ML estimates for real and hypothetical materials (not calculations)

compound  space group  functional  hole effective mass m_h* [m_e]
Cr2F12K4NaTl  R3m, No. 160  ML-r²SCAN+U  17
BaO8P2Pd2  R-3, No. 148  ML-r²SCAN+U  6